Approximate values: calculated results with some random noise added.

The CBO (WS$_2$ − PdSe$_2$) that approximate r2SCAN+rVV10 with HSE06 band edges assigns to a bilayer with WS$_2$ on top of PdSe$_2$ is about -0.18 eV.
For CF on WSi2N4, we find the approximate r2SCAN+rVV10 with HSE06 band edges CBO (CF − WSi$_2$N$_4$) to be -1.27 eV.
Within the approximate r2SCAN+rVV10 with HSE06 band edges approximation, the CBO (HfNI − HfNCl) for a bilayer with HfNI on top of HfNCl takes the value 0.52 eV.
The entry for GaS on PbFI records the approximate r2SCAN+rVV10 with HSE06 band edges CBO (GaS − PbFI) as about 0.61 eV.
Property: CBO (MoSeTe − MoSi$_2$N$_4$); system: a bilayer with MoSeTe on top of MoSi$_2$N$_4$; approximate r2SCAN+rVV10 with HSE06 band edges value: 0.6 eV.
Q: What is the approximate r2SCAN+rVV10 with HSE06 band edges CBO (Mg(OH)$_2$ − PbFI) for Mg(OH)2 on PbFI? A: 3.04 eV.
The approximate r2SCAN+rVV10 with HSE06 band edges CBO (CaI$_2$ − MoSe$_2$) for CaI2 on MoSe2 is 1.59 eV.
For reference, the approximate r2SCAN+rVV10 with HSE06 band edges CBO (MoTeS − MoTe$_2$) for a bilayer with MoTeS on top of MoTe$_2$ is -0.99 eV.
Approximate r2SCAN+rVV10 with HSE06 band edges CBO (MoSTe − phosphorene) for a bilayer with MoSTe on top of phosphorene: about 0.53 eV.
Within the approximate r2SCAN+rVV10 with HSE06 band edges approximation, the CBO (ZrSeS − HfSe$_2$) for a bilayer with ZrSeS on top of HfSe$_2$ takes the value -0.38 eV.
The approximate r2SCAN+rVV10 with HSE06 band edges data give the CBO (WSeS − ZrSeS) for WSeS on ZrSeS as about 0.7 eV.
The approximate r2SCAN+rVV10 with HSE06 band edges prediction for the CBO (SnO − HfSeS) of a bilayer with SnO on top of HfSeS is 2.67 eV.
Approximate r2SCAN+rVV10 with HSE06 band edges CBO (CdPSe$_3$ − MoSi$_2$N$_4$) for a bilayer with CdPSe$_3$ on top of MoSi$_2$N$_4$: -0.03 eV.
Entry for a bilayer with GaSe on top of HfS$_2$: approximate r2SCAN+rVV10 with HSE06 band edges CBO (GaSe − HfS$_2$) = 1.4 eV.
The CBO (GeH − PbI$_2$) that approximate r2SCAN+rVV10 with HSE06 band edges assigns to a bilayer with GeH on top of PbI$_2$ is about 1.0 eV.
Next is LaOI on GaSe, where approximate r2SCAN+rVV10 with HSE06 band edges puts the CBO (LaOI − GaSe) at 0.74 eV.
